Calculated results with some random noise added

α-Al2O3, first-neighbour pair formed by N at a site normally held by O and C at a site normally held by Al
functional: approximate HSE06
0/-2 transition level relative to the CBM (downward): 2.91 eV